Estimated by a model fitted to DFT

Calculations on YNi2(100) (Fd-3m) on a LaRh(010) (Cmcm) substrate with estimated r²SCAN+rVV10 yield an interfacial work of separation of 2.16 J m-2.

With estimated r²SCAN+rVV10, we obtain for niobium monoxide (100) (Pm-3m) on a thallium bismuth sulfide (10-14) (R-3m) substrate (remark: this method failed a lab check: work of separation) an interfacial work of separation of 2.62 J m-2.

Calculations on indium(I) iodide (001) (Cmcm) on a lead selenide (100) (Fm-3m) substrate with estimated r²SCAN+rVV10 yield an interfacial work of separation of 0.34 J m-2.

Calculations on copper(111) on top of polar orthorhombic hafnia-structured zirconia(110) with estimated r²SCAN+rVV10 (remark: this method failed a lab check: a work of adhesion's change between two substrates) yield an interfacial work of separation of 1.29 J m-2.

With estimated r²SCAN+rVV10, we obtain for TaRu(110) (P4/mmm) on a Ti6O(0001) (P-31c) substrate an interfacial work of separation of 4.9 J m-2.

With estimated r²SCAN+rVV10, we obtain for ruthenium aluminide (110) on top of V-ended trivanadium silicide (001) (remark: this method has passed no lab check, and failed one on pairs that react) an interfacial work of separation of 4.21 J m-2.

Calculations on Mo3Ga(100) (Pm-3n) on a cadmium bromide (0001) (P6_3mc) [4H polytype] substrate with estimated r²SCAN+rVV10 (remark: this method failed a lab check: work of separation) yield an interfacial work of separation of 0.63 J m-2.

Calculations on zinc diarsenide (100) (P2_1/c) on a carbon(100) (Fd-3m) substrate with estimated r²SCAN+rVV10 yield an interfacial work of separation of 2.13 J m-2.

Calculations on scandium dodecaboride (111) (Fm-3m) on a silver(111) (Fm-3m) substrate with estimated r²SCAN+rVV10 yield an interfacial work of separation of 2.35 J m-2.

Calculations on technetium(10-10) (P6_3/mmc) on a sodium(110) (Im-3m) substrate with estimated r²SCAN+rVV10 yield an interfacial work of separation of 1.52 J m-2.

Calculations on yttrium fluoride (010) (Pnma) on a zinc germanium phosphide (110) (I-42d) substrate with estimated r²SCAN+rVV10 yield an interfacial work of separation of 0.28 J m-2.

Calculations on CaTi2O4(010) (Cmcm) on a gadolinium vanadate (110) (I4_1/amd) substrate with estimated r²SCAN+rVV10 (remark: this method failed a lab check: work of separation) yield an interfacial work of separation of 1.95 J m-2.